Estimated by a model fitted to DFT

formula	theory	remark	work of separation [J/m²]
ZnF$_{2}$(101)/SrTa$_{4}$O$_{11}$(11$\bar{2}$2) interface	ML-predicted r2SCAN+rVV10	-	0.8
ZrS$_{2}$(0001)/GaSb(100) interface	ML-predicted r2SCAN+rVV10	-	0.4
ScAl$_{3}$(100)/NbIr$_{3}$(100) interface	ML-predicted r2SCAN+rVV10	-	6.6
Cu(100)/Ti$_{2}$O$_{3}$(01$\bar{1}$2) interface	ML-predicted r2SCAN+rVV10	-	1.5
Pm-3m LaPd3(100) on P63/mcm Zr5Ge3(10-10)	ML-predicted r2SCAN+rVV10	-	4.1
Mo$_{3}$B$_{2}$(110)/BP(111)B interface	ML-predicted r2SCAN+rVV10	this method failed a lab check: work of separation	3.2
ThNiSn(110)/Bi$_{2}$S$_{3}$(100) interface	ML-predicted r2SCAN+rVV10	-	1.6
AgMg(110) in contact with rhenium trioxide-type ReO$_{3}$(110)	ML-predicted r2SCAN+rVV10	this method has passed no lab check, and failed one on pairs that react	1.6
Ir(110)/Re(0001) interface	ML-predicted r2SCAN+rVV10	-	5.6
WB$_{2}$(10$\bar{1}$2)/Cu$_{2}$ZnSiS$_{4}$(010) interface	ML-predicted r2SCAN+rVV10	this method failed a lab check: work of separation	1.3
Fm-3m Cu(111) on R-3c GaF3(0001)	ML-predicted r2SCAN+rVV10	this method failed a lab check: work of separation	1.4
Pm-3n Nb3Pt(111) on Fm-3m Th(111)	ML-predicted r2SCAN+rVV10	-	3.5
Cu(001) in contact with Si-ended 312 MAX-type Ti$_{3}$SiC$_{2}$(0001)	ML-predicted r2SCAN+rVV10	this method has passed no lab check, and failed one on pairs that react	3.4
MgB$_{2}$(10$\bar{1}$0)/BaZnO$_{2}$(10$\bar{1}$0) interface	ML-predicted r2SCAN+rVV10	this method failed a lab check: work of separation	3.2
Ti$_{3}$InN(100)/NbIr(110) interface	ML-predicted r2SCAN+rVV10	-	4.2
V$_{3}$Sb(100)/PdTe(10$\bar{1}$0) interface	ML-predicted r2SCAN+rVV10	-	2.6